CsK₂Eu(PO₄)₂ (space group P-3m1, no. 164) by ML-r2SCAN and HSE06 → electronic dielectric constant 2.66
Ag₃Ga₆Al(01-14) slab (space group P-3m1, no. 164) by an ML model of the study of adsorption in HSE06 (starting from r2SCAN+rVV10's structures) → H adsorption energy (HSE06) 0.17 eV
crystalline Zr₃WN₄ on top of a-SiO₂ by ML-r²SCAN (remark: a learned potential made the glass) → work of adhesion Wad for rigid separation 0.76 J/m²
V(110) on SrF2(111) (fluorite structure) by ML-r2SCAN+rVV10 (remark: this method failed a lab check) → work of separation 0.66 J/m²
Mg₂Cd₃TeSe₄(100) slab (space group I-4m2, no. 119), from the bulk band edges by ML-r2SCAN+rVV10 → IP 5.67 eV
CsFePuO₄ (space group I4mm, no. 107) by ML-r²SCAN → effective mass of holes 5.1 m_e
single-layer MoSe₂ supported on Mo(100) by ML-r2SCAN+rVV10 with HSE06 band edges (remark: this method failed a lab check) → electron barrier height 0.75 eV
Ta₂AlCoO₈ (space group Im-3m, no. 229) by ML-r²SCAN → directionally averaged lattice thermal conductivity κl at 300 K for a monoisotopic composition (Peierls–Boltzmann equation, r2SCAN) 14.4 W/m·K
CoOF (space group P2/m) by ML-r²SCAN → effective mass of holes 4.3 m_e
Hg₄ZnS₅ (space group R3m, no. 160), neutral Hg vacancy defect (Vac_Hg), Hg-rich by ML-r²SCAN → defect formation energy 1.64 eV
Cd₂In₂Se₅(40-3) slab (space group C2, no. 5) by an ML model of the study of adsorption in HSE06+D4 (starting from r2SCAN+rVV10's structures) → HSE06-D4 Ead of S 0.43 eV
Ar(100) grown on trigonal SiO₂(10-10), lattice match 2 by ML-r2SCAN+rVV10 with HSE06 band edges → VBO (film − the substrate) -0.59 eV
CrTaSi2O8 (space group Cc) by ML-r2SCAN+U → effective mass of holes 9.2 m_e
CoCu₂GaSb₂ (space group I2₁2₁2₁, no. 24) by ML-r2SCAN+rVV10 → formation enthalpy -0.01 eV per atom
Ce(111)/rock salt-type HfC(110) interface by ML-r2SCAN+rVV10 (remark: this method failed a lab check) → work of separation 4.30 J/m²
Ba2TbSbO6 (space group Fm-3m) by ML-r²SCAN → formation enthalpy -2.95 eV per atom
BaAcScZrO₆(010) slab (space group C2/m, no. 12), from the bulk band edges by ML-r²SCAN → IP 5.15 eV
AgMgF6 (space group P312) by ML-HSE → electronic dielectric constant 3.40
WSi on top of a-ZrO₂, with 2 O/nm² at the interface by ML-r²SCAN (remark: a learned potential made the glass; this method failed a lab check) → effective work function of the metal on the dielectric 4.25 eV
ScPuO₃ (space group Pnma, no. 62) by ML-r2SCAN+U → effective mass of electrons 9.1 m_e
RuPt₂(0001) slab (space group P-3m1, no. 164) by ML-r2SCAN+rVV10 → surface energy per unit area 1.80 J/m²
Ag3Ga3Te4S2 (space group C2) by ML-r2SCAN+rVV10 → effective mass of holes 0.57 m_e
Ba8Pa3As2P6 (space group P4/nmm), neutral P vacancy, P-rich by ML-r²SCAN → defect formation energy 3.90 eV
Mg0.375Zn0.625O/In0.125Al0.4375Ga0.4375N on GaN(0001) by ML-HSE06 + SOC (remark: this method failed a lab check) → CBO (second layer − the first layer) -0.06 eV